Estimated by a model fitted to DFT

| formula | space group | case | method | remark | result |
|---|---|---|---|---|---|
| wurtzite AlN | - | first-neighbour pair formed by one Ca atom in place of a host Al atom and Fe occupying one Al site | ML-HSE06 | shallow levels aren't counted | transition level above valence band (0/-1) 1.31 eV |
| zinc-blende GaAs | - | O_As-Mn_i pair | surrogate HSE06 | - | binding energy (positive if they attract) (Fermi level at the valence band's top) -0.08 eV |
| bulk 2H-MoS2 | - | Ru_int in the +1 charge state | ML-estimated r2SCAN | - | migration barrier 1.13 eV |
| zinc-blende GaP | - | Co interstitial in the +1 charge state | ML-r2SCAN | - | migration barrier 0.64 eV |
| diamond cubic Si | - | first-neighbour pair formed by Cl at an interstitial site and the Pt_Si substitutional defect | estimated HSE06 | shallow levels aren't counted | 0/-1 thermodynamic level (from VBM) 0.93 eV |
| Y3Al5O12 | Ia-3d | Se migration by the interstitial mechanism, garnet, charge -2 | ML-r2SCAN | - | hopping barrier for long-range diffusion 1.23 eV |
| tetragonal SrTiO3 | I4/mcm | Al substituting for Ti paired with W substituting for Sr at nearest-neighbour distance | ML-HSE06 | shallow levels aren't counted | transition level above valence band (+3/+2) 1.9 eV |
| Ga2O3 | C2/m | La migration by the vacancy mechanism, β-phase, on Ga's site, paired with a vacancy of Ga, charge -3 | estimated r2SCAN | - | hopping barrier for long-range diffusion 2.34 eV |